These notes report only estimates from a machine-learned model of what the named methods would give, not calculations or measurements. Some random noise has been added.

The estimated DFT-HSE06 value of the complex binding energy (positive means attraction) for neutral pair from neutral constituents for Pt on Ge's site next to interstitial Ni in zinc-blende SiGe (F-43m, an ordered alloy) is about 1.43 eV.
We report the estimated DFT-HSE06 binding energy (positive if they attract) (between neutral defects) for a vacancy on the O sublattice paired with a Ba-on-Hf substitution in hafnon (HfSiO<sub>4</sub>) as 7.87 eV.
[estimated DFT-r2SCAN] The film-substrate work of separation (including relaxation, with the impurity remaining on the surface where it is more stable) for the molybdenum(110)/Sr-terminated strontium hafnate (010) interface with 4.5 Cl atoms per square nanometre (remark: not checked against measurements) is 0.3 J/m².
Here the E_bind (energy released on pairing) for neutral pair from neutral constituents for the Fe_i-Ti_i associate in θ-Al2O3 (C2/m) is given by estimated DFT-HSE06 as 2.4 eV.
Within the estimated DFT-HSE06 approximation, the pair binding energy (isolated defects minus complex) for neutral pair from neutral constituents for a substitutional Ga impurity adjacent to a substitutional C impurity in diamond-cubic Ge (Fd-3m, No. 227) takes the value about 0.2 eV.
The best-site segregation energy that estimated DFT-r2SCAN assigns to Mo at an interstitial site at the silicon(111) face beneath a layer of zirconium (remark: an idealized interface) is -3.39 eV.
At the estimated DFT-HSE06 level, the capture energy (drop in energy on adding one neutral interstitial to the neutral cluster) for a complex of one vacancy and two Ga on adjoining lattice sites in diamond-cubic Ge (Fd-3m) after capturing interstitial S is 4.90 eV.
In this work, the neutral-interstitial binding energy for a monovacancy with one Ge substituted in its first shell in Si-I with Fe at an interstitial site attached at the estimated DFT-HSE06 level is 4.0 eV.
The predicted pair binding energy (neutral charge states, negative if unbound) for a pair of adjacent defects in 1L-MoSe₂ comprising the Cu_Mo substitutional defect and a single H atom replacing Se, using estimated DFT-HSE06, is 1.41 eV.
For the work of separation after relaxation for the interface between lithium(110) and Nb-terminated niobium diboride (0001) containing Al at a dose of 1.1e15 cm^-2 (remark: this method has passed no lab check, and failed one on pairs that react), the estimated r²SCAN+rVV10 value is about 2.2 J/m².
